Estimated by a model fitted to DFT

Al(111) bonded to TaN-ended TaN(0001) (ε-TaN type) was studied in ML-predicted r2SCAN+rVV10 (remark: this method has passed no lab check, and failed one on pairs that react), where its work of separation equals 2.25 J m-2.
Within ML-predicted r2SCAN+rVV10, a VTc(111)/cubic ZnS(111)A junction (remark: this method failed a lab check: work of separation) is found to have a work of separation of 2.52 J m-2.
a TiIr3(100)/TaN(10-11) (P-6m2) junction was studied in ML-predicted r2SCAN+rVV10, where its work of separation equals 5.44 J m-2.
I4/mcm Hf2Ge(112) on Pnma SrCO3(001) was studied in ML-predicted r2SCAN+rVV10 (remark: this method failed a lab check: work of separation), where its work of separation equals 1.44 J m-2.
a Nb5Ge3(110)/Sn(110) junction was studied in ML-predicted r2SCAN+rVV10, where its work of separation equals 2.62 J m-2.
Within ML-predicted r2SCAN+rVV10, P6/mmm BaAg5(11-21) on Fd-3m Ti2C(111) is found to have a work of separation of 2.69 J m-2.
a CrB4(100)/Gd3GaO6(110) junction was studied in ML-predicted r2SCAN+rVV10 (remark: this method failed a lab check: work of separation), where its work of separation equals 2.35 J m-2.
Within ML-predicted r2SCAN+rVV10, F-43m BeTe(100) on I-42d SiO2(001) is found to have a work of separation of 1.82 J m-2.
a TaAs(103)/NiSi(001) junction was studied in ML-predicted r2SCAN+rVV10, where its work of separation equals 2.56 J m-2.
a PtIn2(111)/ZrSi(010) junction was studied in ML-predicted r2SCAN+rVV10, where its work of separation equals 1.59 J m-2.
a PdCoO2(01-12)/Mg(10-10) junction was studied in ML-predicted r2SCAN+rVV10, where its work of separation equals 2.47 J m-2.
a CaTiO3(001)/PtO2(100) junction was studied in ML-predicted r2SCAN+rVV10, where its work of separation equals 2.22 J m-2.
an Ag(111)/LaSn3(100) junction was studied in ML-predicted r2SCAN+rVV10, where its work of separation equals 1.55 J m-2.
a Rh(110)/Cu2GeSe3(010) junction was studied in ML-predicted r2SCAN+rVV10 (remark: this method failed a lab check: work of separation), where its work of separation equals 2.96 J m-2.
R32 Ni3Se2(10-11) on I4/m Ti5Se4(110) was studied in ML-predicted r2SCAN+rVV10, where its work of separation equals 0.95 J m-2.
Fm-3m HgPo(100) on P42/nmc ZrO2(100) was studied in ML-predicted r2SCAN+rVV10 (remark: this method failed a lab check: work of separation), where its work of separation equals 0.54 J m-2.